Task: estimate the ML-r2SCAN+rVV10 result for Bi3Sb in P6/mmm.
Answer: interband ε2 (5 eV) 1.92

Q: What does ML-DFT (r2SCAN) give for Ga3LaZn2 in C2/m?
A: The interband ε2 (5 eV) is 6.40.

Task: estimate the ML-DFT (r2SCAN) result for Al8Bi4SbZn3 in P2.
Answer: interband ε2 (5 eV) 5.71

Q: What does ML-DFT (r2SCAN) give for As3S2Te3Ti6U3 in P1?
A: The interband ε2 (5 eV) is 9.2.

Q: What does ML-DFT (r2SCAN) give for Ag2La in Imma?
A: The interband ε2 (5 eV) is 5.47.

Q: What does ML-DFT (r2SCAN) give for HfPr3Sb5 in P63/mcm?
A: The interband ε2 (5 eV) is 10.0.

Task: estimate the ML-DFT (r2SCAN) result for Ag8BaIn3 in P3m1.
Answer: interband ε2 (5 eV) 3.50

Q: What does ML-DFT (r2SCAN) give for B2ErHNi2 in I4/mmm?
A: The interband ε2 (5 eV) is 5.84.

Task: estimate the ML-DFT (r2SCAN) result for InPt2SiSr in P21/m.
Answer: interband ε2 (5 eV) 5.71

Task: estimate the ML-DFT (r2SCAN) result for CaIn2Sn2 in Cmcm.
Answer: interband ε2 (5 eV) 3.21

Q: What does ML-DFT (r2SCAN) give for La3Mn2N2Pd2Ti in Cmce?
A: The interband ε2 (5 eV) is 7.42.

Task: estimate the ML-DFT (r2SCAN) result for Ge3Mg6Sr2 in P-62m.
Answer: interband ε2 (5 eV) 4.59

Task: estimate the ML-DFT (r2SCAN) result for Ga4Ni5Zn in P4/mmm.
Answer: interband ε2 (5 eV) 9.7

Q: What does ML-DFT (r2SCAN) give for Cu2GaSr in R-3m?
A: The interband ε2 (5 eV) is 4.61.

Q: What does ML-DFT (r2SCAN) give for Ge4Sc2Zn3 in C2/m?
A: The interband ε2 (5 eV) is 8.7.

Q: What does ML-DFT (r2SCAN) give for AlCo2Pb in Fm-3m?
A: The interband ε2 (5 eV) is 10.4.

Task: estimate the ML-DFT (r2SCAN) result for Ga7Li4Mg21Sr8 in R3m.
Answer: interband ε2 (5 eV) 2.22

Task: estimate the ML-DFT (r2SCAN) result for LaGaGe2 in P-3m1.
Answer: interband ε2 (5 eV) 9.2

Task: estimate the ML-DFT (r2SCAN) result for In2MnZr in P4/mmm.
Answer: interband ε2 (5 eV) 11.1

Q: What does ML-DFT (r2SCAN) give for CuNi2Si2 in R-3m?
A: The interband ε2 (5 eV) is 10.7.

Q: What does ML-DFT (r2SCAN) give for Ag6Ba5Ca in Immm?
A: The interband ε2 (5 eV) is 3.78.

Q: What does ML-DFT (r2SCAN) give for B4Mo3Si2Sr3Zn in P-4m2?
A: The interband ε2 (5 eV) is 6.97.

Task: estimate the ML-DFT (r2SCAN) result for Ni9Pt6Si20Ti5Y10 in P-3m1.
Answer: interband ε2 (5 eV) 9.6

Task: estimate the ML-DFT (r2SCAN) result for Al5Ca6HgSnZr in Pm.
Answer: interband ε2 (5 eV) 5.21

Task: estimate the ML-DFT (r2SCAN) result for PPdPt in F-43m.
Answer: interband ε2 (5 eV) 7.48

Task: estimate the ML-DFT (r2SCAN) result for Ca3Ga9Pd2 in Immm.
Answer: interband ε2 (5 eV) 6.84

Q: What does ML-DFT (r2SCAN) give for Cu3PdTi8 in P4/mmm?
A: The interband ε2 (5 eV) is 8.13.

Task: estimate the ML-DFT (r2SCAN) result for Co4MgSc5 in P4/mmm.
Answer: interband ε2 (5 eV) 8.33

Q: What does ML-DFT (r2SCAN) give for Fe3Si2 in Pnma?
A: The interband ε2 (5 eV) is 9.9.

Q: What does ML-DFT (r2SCAN) give for BaGa2Zn2 in I4/mmm?
A: The interband ε2 (5 eV) is 5.48.

Q: What does ML-DFT (r2SCAN) give for Tm2Au in Pnma?
A: The interband ε2 (5 eV) is 6.11.

Q: What does ML-DFT (r2SCAN) give for Al6La2PdPt in R-3m?
A: The interband ε2 (5 eV) is 7.78.